Properties predicted by machine learning for materials that may not exist (not simulated directly).

Na₃GaS₃ [P2₁/c] by ML-r²SCAN+SOC → conduction band spin splitting parameter αc 0.000 eV Å
K₈Ca₇CdH₂₄ [P1̄] by ML-r²SCAN+SOC → conduction band spin splitting parameter αc 0.000 eV Å
SrMg₃ZrN₄ [I4₁/a] by ML-r²SCAN+SOC → conduction band spin splitting parameter αc 0.000 eV Å
HoH₂Cl [R3̄m] by ML-r²SCAN+SOC → conduction band spin splitting parameter αc 0.000 eV Å
BiZrNbO₆ [P3̄1c] by ML-r²SCAN+SOC → conduction band spin splitting parameter αc 0.000 eV Å
Al₂Zn₂GeSe₅S [P1] by ML-r²SCAN+SOC → conduction band spin splitting parameter αc 0.100 eV Å
LaTa₃O₉ [C2/m] by ML-r²SCAN+SOC → conduction band spin splitting parameter αc 0.000 eV Å
NaYSn₂F₈ [P1̄] by ML-r²SCAN+SOC → conduction band spin splitting parameter αc 0.000 eV Å
CuMo2SbO8 [C2/c] by ML-r²SCAN+SOC → conduction band spin splitting parameter αc 0.000 eV Å
K₄Au₂TeSb [Amm2] by ML-r²SCAN+SOC → conduction band spin splitting parameter αc 0.236 eV Å
KAgZrOS₂ [P2₁/m] by ML-r²SCAN+SOC → conduction band spin splitting parameter αc 0.000 eV Å
CdSnAs2O7 [P-1] by ML-r²SCAN+SOC → conduction band spin splitting parameter αc 0.000 eV Å